At the ML-r2SCAN+rVV10 level, melt-quenched amorphous Ti23.2Si6.1Y4.8O65.9 (remark: a learned potential made the glass) shows a ΔEf of -3.33 eV/atom.
At the ML-r2SCAN+rVV10 level, melt-quenched amorphous Si13Ti11.7Zr8.7O66.7 (remark: a learned potential made the glass) shows a ΔEf of -3.23 eV/atom.
At the ML-r2SCAN+rVV10 level, amorphous Ge12S60Se21Te7 (remark: a learned potential made the glass) shows a ΔEf of -0.01 eV/atom.
According to ML-r2SCAN+rVV10, melt-quenched amorphous Al25.1Ti7.5Zr4.9O62.5 (remark: a learned potential made the glass) has a ΔEf of -3.31 eV/atom.
At the ML-r2SCAN+rVV10 level, melt-quenched amorphous silver-phosphorus-tellurium (12 at.% Ag, 36 at.% P and 52 at.% Te) (remark: a learned potential made the glass) shows a ΔEf of 0.15 eV/atom.
At the ML-r2SCAN+rVV10 level, melt-quenched amorphous lanthanum-antimony-selenium (23 at.% La, 18 at.% Sb and 59 at.% Se) (remark: a learned potential made the glass) shows a ΔEf of -1.09 eV/atom.
At the ML-r2SCAN level, amorphous Fe34Co29Zr13Hf24 (remark: a learned potential made the glass) shows a ΔEf of -0.05 eV/atom.
According to ML-r2SCAN+rVV10, amorphous Ca13S38Se49 (remark: a learned potential made the glass) has a ΔEf of -0.22 eV/atom.
At the ML-r2SCAN+rVV10 level, amorphous C75H11Si14 at 1.864 g/cm³ (remark: a learned potential made the glass) shows a ΔEf of 0.46 eV/atom.
According to ML-r2SCAN+rVV10, amorphous Ge57Se43 (remark: a learned potential made the glass) has a ΔEf of -0.06 eV/atom.
At the ML-r2SCAN+rVV10 level, melt-quenched amorphous Hf29.1La7.8Ge1.9O36.1N25.1 (remark: a learned potential made the glass) shows a ΔEf of -2.81 eV/atom.
At the ML-r2SCAN+rVV10 level, melt-quenched amorphous Ta15.9La10Hf6.5O67.6 (remark: a learned potential made the glass) shows a ΔEf of -3.43 eV/atom.
At the ML-r2SCAN+rVV10 level, melt-quenched amorphous Al21.8Ge11.7Na3.9Ti1.6O61.1 (remark: a learned potential made the glass) shows a ΔEf of -2.64 eV/atom.
According to ML-r2SCAN+rVV10, melt-quenched amorphous B16.5Si15.7Ge8O35.3N24.5 (remark: a learned potential made the glass) has a ΔEf of -1.77 eV/atom.
At the ML-r2SCAN+rVV10 level, melt-quenched amorphous Ta22.4B6.1Ge2.1O69.4 (remark: a learned potential made the glass) shows a ΔEf of -2.84 eV/atom.
According to ML-r2SCAN+rVV10, melt-quenched amorphous Hf25La11.2O57.4N6.4 (remark: a learned potential made the glass) has a ΔEf of -3.55 eV/atom.
At the ML-r2SCAN+rVV10 level, melt-quenched amorphous Bi28.6Al13.1P3.6O20.8N33.9 (remark: a learned potential made the glass) shows a ΔEf of -1.08 eV/atom.
At the ML-r2SCAN+rVV10 level, melt-quenched amorphous Ta23.3Zr6.2O70.5 (remark: a learned potential made the glass) shows a ΔEf of -3.15 eV/atom.
At the ML-r2SCAN level, amorphous Fe78B13Sc9 (remark: a learned potential made the glass) shows a ΔEf of 0.04 eV/atom.
According to ML-r2SCAN+rVV10, melt-quenched amorphous silicon-arsenic-selenium (26 at.% Si, 41 at.% As and 33 at.% Se) (remark: a learned potential made the glass) has a ΔEf of -0.12 eV/atom.
According to ML-r2SCAN+rVV10, amorphous W62Si18Zn11P9 oxide (remark: a learned potential made the glass) has a ΔEf of -2.31 eV/atom.
At the ML-r2SCAN+rVV10 level, amorphous Ge25In14Ag8Te53 (remark: a learned potential made the glass) shows a ΔEf of -0.06 eV/atom.
According to ML-r2SCAN+rVV10, amorphous Sn29In26Zn26Si19 oxide (remark: a learned potential made the glass) has a ΔEf of -1.98 eV/atom.
At the ML-r2SCAN+rVV10 level, amorphous Sb88Zn12 oxide (remark: a learned potential made the glass) shows a ΔEf of -1.46 eV/atom.